A fitted model's guesses

[an ML model of a dielectric-dependent hybrid + spin-orbit coupling] NaTaO3/Ba0.5Pb0.5SnO3 on KTa0.75Nb0.25O3(001) (remark: this method failed a lab check): CBO (Ba0.5Pb0.5SnO3 relative to NaTaO3) = -0.60 eV
[ML-r2SCAN meta-GGA] Cd4 Cu1 O5 [I4, #79]: ε_s = 19.5